These calculated values have been blurred a little, so none is exact.

Approximate r²SCAN puts the segregation free energy at grain boundaries (ΔF_seg) for Cu solute in Pt at 500 K at about -0.11 eV.
Approximate r²SCAN segregation energy normalised per defect for a (10-13) grain boundary in Ru with C at interstitial sites 1 and 3: -0.3 eV.
Approximate LDA (VASP, on a learned potential's structure) | a Σ13(510) grain boundary in Cu (second structure) with vacancies at both the loose site and the tight site | segregation energy normalised per defect | -1.05 eV
The approximate r²SCAN value of the migration energy barrier E_m parallel to the (0 0 1) plane for C diffusing interstitially in ordered In0.5Ga0.5As (P-4m2, ordered zinc-blende, +2 charge state) is 1.00 eV.
Entry for MgO (100) grown on LaYO3 (100): approximate r²SCAN+rVV10 work of separation = about 0.5 J/m².
Estimated migration energy barrier E_m parallel to the (0 0 1) plane for Li diffusing interstitially in WSe2 (P63/mmc, bulk 2H, +1 charge state) (approximate HSE): about 0.3 eV.
For the E_b (neutral defects, isolated defects minus complex) of a F_O-O_i pair in monoclinic Ga2O3 (remark: F_O–O_i(0) has rearranged away from the named sites), approximate HSE yields 2.2 eV.
Method: approximate PBE0; property: trap level E_t − E_v (5+/3+); structure: Nb on Hf's site next to S on O's site in monoclinic HfO2 (P21/c) (remark: a level of Nb_Hf–S_O may be missing); value: 1.91 eV.
Property: electron Schottky barrier; system: P63/mmc Ta2AlC(0001) on P63/m AcCl3(10-10) (remark: this method failed a lab check: a barrier's change between two metals on one substrate); approximate r²SCAN+rVV10 with HSE06 band edges value: about 1.84 eV.
With the approximate r²SCAN+rVV10 with HSE06 band edges functional, the VBO (film relative to the substrate) for the Bi2GeTe4 (0001)/InP (111)B heterojunction works out to 0.07 eV.
Entry for an interstitial oxygen impurity at the film-substrate interface of Si0.75Ge0.25 on Si(001) (impurity sheet density 1.69×10¹⁴ cm⁻²) (remark: the alloy is an ordered stand-in; a nearly equal site gives another shift): approximate HSE change in the band offsets of Si0.75Ge0.25 relative to Si = 0.08 eV.
When P diffusing interstitially in HfO2 (Pca21, polar orthorhombic, -1 charge state) is treated with approximate r²SCAN, the migration energy along [1 0 0] is about 0.6 eV.
Evaluating the energy of the Ga-site substitutional defect in the fourth atomic layer on the GaSb side, relative to the primary interface site for Zn replacing Ga at the interface between InAs and the GaSb(001) substrate (impurity sheet density 1.33×10¹⁴ cm⁻²) with approximate r²SCAN gives 0.0 eV.
Entry for the Si/amorphous Co0.50Si0.50 interface (sample 1) with Al in place of Si at site 2 of layer 1 (neighboring atoms: 3 Co and 4 Si): approximate HSE06 + spin-orbit coupling change in n-type Schottky barrier height = 0.03 eV.
The table lists the approximate r²SCAN segregation energy relative to bulk silicon for substitutional Be on Ge or Si sites at the Si0.5Ge0.5/Si(110) interface (impurity sheet density 0.6×10¹⁴ cm⁻²) (remark: the alloy is an ordered stand-in) as about -0.6 eV.
At the approximate HSE level, the E_b (neutral defects, isolated defects minus complex) for a B_N-B_N pair in h-BN (P63/mmc) is 2.93 eV.
Density functional theory with approximate r²SCAN+rVV10 with HSE06 band edges puts the VBO (film relative to the substrate) for the AgGaSe2 (110)/SnSe2 (0001) heterojunction at about 0.80 eV.
